Estimated by a model fitted to DFT

formula	case	method	result
cubic BN	substitutional P on the B sublattice paired with a F interstitial	ML-HSE06	pair binding energy (P_B(+2) + F_i(-1) → P_B–F_i(+1)) 2.08 eV
rutile SnO2	S occupying one O site directly beside In occupying one Sn site	surrogate HSE06	charge-neutral pair binding energy 1.22 eV